Rough figures, taken from calculations and perturbed at random

approximate HSE06 predicts that yttrium at the hafnium position paired with magnesium at the hafnium position (Y_Hf–Mg_Hf) in hafnium(IV) oxide (HfO2) (Pca2_1) has a binding energy (positive if they attract) (Fermi level at the conduction band's bottom) of -0.22 eV.
approximate HSE06 predicts that sulfur at the carbon position paired with arsenic at the silicon position (S_C–As_Si) in 4H-carborundum has a transition level above valence band (+2/+1) of 1.5 eV.